Machine-learning estimates, not calculations

* rhombohedral InBO3(10-11)/corundum-type Cr2O3(01-12): ML-predicted r2SCAN+rVV10 work of separation (WoS) 1.35 J/m²
* tetragonal NbPd3(101)/orthorhombic V3B4(001): ML-predicted r2SCAN+rVV10 work of separation (WoS) 4.7 J/m²
* P6/mmm TaB2(10-12) on Fm-3m Rh(100): ML-predicted r2SCAN+rVV10 work of separation (WoS) 5.18 J/m²
* orthorhombic Ta5B6(010)/cubic TaC(100): ML-predicted r2SCAN+rVV10 work of separation (WoS) 5.02 J/m²